Machine-learning estimates, not calculations

{"formula": "fluorite CaF2", "case": "nearest-neighbour pair of one O atom in an interstitial position and P substituting for Ca", "xc": "ML-estimated HSE06", "energy gain upon P_Ca(-1) + O_i(-2) → P_Ca–O_i(-3) [eV]": 0.4}
{"formula": "4H-SiC", "case": "Zn in place of one C atom next to interstitial H", "xc": "ML-estimated HSE06", "binding energy of the complex formed via Zn_C(0) + H_i(+1) → Zn_C–H_i(+1) [eV]": 1.44}
{"formula": "CoSi2", "case": "vacancy-assisted Se on Co sites (with V_Co), fluorite-type", "xc": "ML-predicted r2SCAN", "diffusion barrier [eV]": 3.18}
{"formula": "zinc-blende GaAs", "sg": "F-43m", "case": "complex of C on the As site and P on the As site", "xc": "ML-predicted HSE06", "binding energy, neutral complex from neutral partners [eV]": -0.03}
{"formula": "wurtzite BeO", "case": "Re replacing a Be atom next to a N interstitial", "xc": "ML-estimated HSE06", "remark": "shallow levels aren't counted", "transition level below conduction band (-4/-6) [eV]": 0.14}
{"formula": "zincite (ZnO)", "case": "I_O-Re_Zn complex", "xc": "ML-HSE06", "pair binding energy at total charge +1 [eV]": -0.29}
{"formula": "bulk 2H-WSe2", "case": "Sb_W substitutional defect immediately neighbouring a single W vacancy", "xc": "ML-estimated HSE06", "energy released by the reaction Sb_W(-1) + v_W(0) + h⁺ → Sb_W–v_W(0) [eV]": 0.65}
{"formula": "rutile SnO2", "sg": "P42/mnm", "case": "Mg_Sn substitution paired with silicon on the tin site", "xc": "ML-predicted HSE06", "remark": "shallow levels aren't counted", "location of ε(+2/+1) above the valence band edge [eV]": 0.08}
{"formula": "sinoite (Si2N2O)", "case": "complex of a P_O substitution and an extra, interstitial Co atom", "xc": "ML-HSE06", "binding energy (positive if they attract) (P_O(0) + Co_i(+1) → P_O–Co_i(+1)) [eV]": 1.24}
{"formula": "GaP", "sg": "F-43m", "case": "N_i with charge -2, zinc-blende", "xc": "ML-estimated r2SCAN", "energy barrier for diffusion (excluding formation) [eV]": 1.29}
{"formula": "InGaZnO4", "sg": "P2/m", "case": "complex of the La-on-In substitution and O at an interstitial site at nearest-neighbour separation, an ordered alloy", "xc": "ML-predicted HSE06", "pair binding energy (La_In(0) + O_i(+1) → La_In–O_i(+1)) [eV]": 0.37}
{"formula": "monoclinic ZrO2", "case": "single Zr vacancy and a single Zr vacancy side by side", "xc": "ML-estimated HSE06", "energy lowering upon pairing, v_Zr(-2) + v_Zr(-1) → v_Zr–v_Zr(-3) [eV]": 1.4}